# ML estimates for known or invented materials

ML-r2SCAN+U run on Mn5Cr2CoRuO18 (space group #139) finished: slope of ln(magnetic moment) vs. ln(volume) = 0.66
ML-r2SCAN run on Mn12CrFe3Pt9 (space group R3m) finished: slope of ln(magnetic moment) vs. ln(volume) = 0.54
ML-r2SCAN+rVV10 run on BaSr2MnSe4 (space group #63) finished: slope of ln(magnetic moment) vs. ln(volume) = 0.10
ML-r2SCAN+U run on Ni2As4O9 (space group #9) finished: slope of ln(magnetic moment) vs. ln(volume) = 0.02
ML-r2SCAN run on ZnRuF (space group #4) finished: slope of ln(magnetic moment) vs. ln(volume) = 2.11
ML-r2SCAN+U run on CdMn2V3(PO4)6 (space group P1) finished: slope of ln(magnetic moment) vs. ln(volume) = 0.12
ML-r2SCAN run on Sr6Y5MgAl9Ni2 (space group #71) finished: slope of ln(magnetic moment) vs. ln(volume) = 1.91
ML-r2SCAN run on Mn2InF6 (space group #58) finished: slope of ln(magnetic moment) vs. ln(volume) = 0.04
ML-r2SCAN run on Ca2Fe2PaAl (space group P-6m2) finished: slope of ln(magnetic moment) vs. ln(volume) = 0.83
ML-r2SCAN run on VCd3In3Ge3Mo2 (space group #59) finished: slope of ln(magnetic moment) vs. ln(volume) = 3.38
ML-r2SCAN+rVV10 run on Ni5PTe2 (space group I4/mmm) finished: slope of ln(magnetic moment) vs. ln(volume) = 3.99
ML-r2SCAN run on Ni7N (space group #229) finished: slope of ln(magnetic moment) vs. ln(volume) = 1.54
ML-r2SCAN+U run on NaFeSeSO6 (space group #109) finished: slope of ln(magnetic moment) vs. ln(volume) = 0.01
ML-r2SCAN run on ThNi2Si2 (space group P4/nmm) finished: slope of ln(magnetic moment) vs. ln(volume) = 1.96
ML-r2SCAN run on LaIrPdAs2 (space group #129) finished: slope of ln(magnetic moment) vs. ln(volume) = 2.07
ML-r2SCAN+U run on Ca2MnNbO6 (space group #15) finished: slope of ln(magnetic moment) vs. ln(volume) = 0.24
ML-r2SCAN run on Ti2Co3Au4 (space group #69) finished: slope of ln(magnetic moment) vs. ln(volume) = 1.12
ML-r2SCAN run on Sc8Ru2Pd (space group Imm2) finished: slope of ln(magnetic moment) vs. ln(volume) = 1.76
ML-r2SCAN run on CuPd2Pt14Au7 (space group #6) finished: slope of ln(magnetic moment) vs. ln(volume) = 6.10
ML-r2SCAN run on SrHf3Ni4 (space group #166) finished: slope of ln(magnetic moment) vs. ln(volume) = 2.31
ML-r2SCAN run on AcY5NiS5 (space group I4/m) finished: slope of ln(magnetic moment) vs. ln(volume) = 2.58
ML-r2SCAN run on Zr3Ru2ScAl3 (space group #189) finished: slope of ln(magnetic moment) vs. ln(volume) = 2.92
ML-r2SCAN+U run on Sr4ScCrSb2O12 (space group #9) finished: slope of ln(magnetic moment) vs. ln(volume) = 0.14
ML-r2SCAN+U run on MgFe2(SeO3)4 (space group #1) finished: slope of ln(magnetic moment) vs. ln(volume) = 0.01